Cu2 In8 Ir1 Pd1 in P2/m by ML-r2SCAN => formation energy -0.20 eV atom⁻¹
Co(0001) on Al-ended Nb2AlC(0001) (211 MAX structure) by ML-r2SCAN+rVV10 (remark: this method failed a lab check) => interfacial work of separation 4.08 J/m^2
Ba2 F9 Ta1 in P-62m by ML-r2SCAN => effective mass of holes 11.5 m_0
Co2 F2 Sb1 in I4/mmm by ML-r2SCAN => predicted bandgap 0.00 eV
CuS in P63/mmc, (0001) surface by an ML model of the study of adsorption in HSE06+D4 (starting from r2SCAN's structures) => E_ads(H) from HSE06+D4 0.03 eV
K28 Li14 S1 Se9 Te14 in P-3m1 by ML-r2SCAN+D4 => predicted bandgap 1.38 eV
O4 Th1 V1 in I41md, (100) slab, from the bulk band edges by ML-r2SCAN+U => E_vac − E_VBM 5.22 eV
H2 Hf3 S2 in I-4m2 by ML-HSE06 => predicted bandgap 0.00 eV
Ga3SiGeSb3 in P-1 by ML-r2SCAN => predicted bandgap 0.36 eV
Hf5FeRh4 in P4/mmm, (113) surface by ML-r2SCAN => specific surface energy 2.03 J/m^2
Sc2Si2O7(111)–Al3Sc(111) interface by ML-r2SCAN+rVV10 (remark: this method failed a lab check) => interfacial work of separation 0.96 J/m^2
Zr in P6/mmm, dilute Ir dopant by ML-r2SCAN => solution energy relative to the elemental solute -0.76 eV
Ca2HfO4 in Pnma by ML-r2SCAN => average linear thermal expansivity at room temperature 8.6 ppm/K
Al1 N4 Ta1 Ti1 in P4122 by ML-r2SCAN => high-frequency dielectric constant 10.2
C3 Cu11 O31 P6 Pt2 in Cmcm by ML-r2SCAN+U (remark: without LO-TO splitting) => maximum zone-center phonon frequency (no LO-TO splitting) 1502 cm⁻¹
Ge2 Sr1 in Pnma, native Ge interstitial by ML-r2SCAN with HSE06 band edges (remark: further charges may be stable) => E(0/−1) - E_VBM 0.78 eV
Ge1 Hf2 N4 in R-3, (0001) slab by ML-r2SCAN => E_vac − E_VBM 5.60 eV
Ca1 Dy1 Rb1 Se3 in P21/m by ML-r2SCAN+rVV10 => isotope-pure κph at room temperature, averaged over directions (BTE, r2SCAN) 2.10 W/m·K
In0.375Al0.375Ga0.25As0.625P0.375/AlAs1−xPx (x = 0.6875) heterojunction, strained to InP (001) by ML-HSE06+SOC (remark: this method failed a lab check) => VBM of In0.375Al0.375Ga0.25As0.625P0.375 relative to AlAs0.3125P0.6875 0.27 eV
WPt in contact with Al2O3 by ML-r2SCAN (remark: a learned potential made the glass) => work per unit area to separate the interface without relaxation 1.80 J/m^2
monolayer MoSSe (S side down) on CoSi2(110) by ML-r2SCAN+rVV10 => energy per unit area to separate the interface into unrelaxed slabs 0.80 J/m^2
glassy AlOxNy (N/(N+O) = 0.18) by ML-r2SCAN+rVV10 (remark: a learned potential made the glass) => E_form -2.84 eV atom⁻¹
Bi1 C2 Zr3 in P63/mmc, (0001) slab by ML-r2SCAN => specific surface energy 1.16 J/m^2
Al0.9375Ga0.0625N/Mg0.3125Zn0.6875O on GaN(0001) by ML-HSE06+SOC (remark: this method failed a lab check) => VBM of Al0.9375Ga0.0625N relative to Mg0.3125Zn0.6875O -0.30 eV
W2IrN in P-6m2 by ML-PBEsol => bulk modulus B0 367 GPa
KZnF3(100) with a KF(100) overlayer by ML-r2SCAN+rVV10 with HSE06 band edges => VBM of KF relative to KZnF3 -1.21 eV
Pt in Fm-3m, dilute Ba solute by ML-r2SCAN => solution energy relative to the elemental solute 1.43 eV
In1 Na2 S4 Sc1 in R-3m by ML-r2SCAN => predicted bandgap 2.09 eV
GaAs/In0.0625Al0.3125Ga0.625As on AlP(001) by ML-HSE06+SOC (remark: this method failed a lab check) => CBM of In0.0625Al0.3125Ga0.625As relative to GaAs -0.02 eV
Ir(001) on VB(101) (CrB structure) by ML-r2SCAN+rVV10 (remark: this method failed a lab check) => interfacial work of separation 5.50 J/m^2
a-B15Hf85 (2.456 g/cm3) by ML-r2SCAN+rVV10 (remark: a learned potential made the glass) => E-modulus 110 GPa
Mg1 Mn1 Ti2 in Fm-3m, (210) slab by ML-r2SCAN => work function Φ 3.59 eV